ML estimates for possibly hypothetical materials:

We ran ML-HSE06 + spin-orbit coupling on Si0.0625Ge0.9375/Hg0.375Zn0.625S on GaP(001) (remark: this method failed a lab check) and found that its conduction band step from Si0.0625Ge0.9375 to Hg0.375Zn0.625S is -0.44 eV.
We ran ML-r2SCAN meta-GGA on Sr2TiSnSi2O10 (P3) and found that its average lattice thermal conductivity κL at 300 K without isotope scattering (Boltzmann transport equation, r2SCAN) is 2.34 W/mK.
When TaFe3B4 (#11) is calculated with ML-r2SCAN meta-GGA, the predicted band gap is 0.00 eV.
We ran ML-r²SCAN with HSE06 band edges on the point defect Co_Pt in CoSm2PtO5 (#127) (at the chemical potential limit most favorable to the defect) (remark: further charges may be stable) and found that its formation energy with the Fermi level at midgap is 0.56 eV.
When CaMg14ZnO16 (#123) is calculated with ML-r2SCAN meta-GGA, the effective hole mass is 1.58 m₀.
When a SiGe channel with an a-Nd0.7Ga0.3O1.5 dielectric is calculated with ML-r²SCAN with hybrid band edges (remark: a learned potential made the glass; this method failed a lab check; 4f levels left out), the conduction band step from SiGe to Nd0.7Ga0.3O1.5 is 1.81 eV.
We ran ML-r²SCAN+rVV10 on tetragonal AgYTe2(001) with a tetragonal CaHBr(001) overlayer (remark: this method failed a lab check) and found that its interfacial work of separation is 0.25 J/m^2.
When Cu3Zn(OH)6Br2 (#166) (T = 300 K) is calculated with ML-r2SCAN meta-GGA, the isotopically pure lattice thermal conductivity is 4.4 W/mK.
We ran ML-HSE06 hybrid DFT on C on As's site in AgIn2AsS2 (I-4m2) (remark: further charges may be stable) and found that its E(0/1-) - E_VBM is 0.10 eV.
When Ba/Zr site exchange in Zr2Ba (#189) (charge: 0) is calculated with ML-r2SCAN meta-GGA, the E_f (close antisite pair) is 1.51 eV.
When Ge7H12Br2 (#174) is calculated with ML-HSE06 hybrid DFT, the predicted band gap is 3.48 eV.
We ran ML-r2SCAN meta-GGA on the (110) surface of Zn2TiO4 (I-42d) and found that its VBM depth below vacuum is 7.75 eV.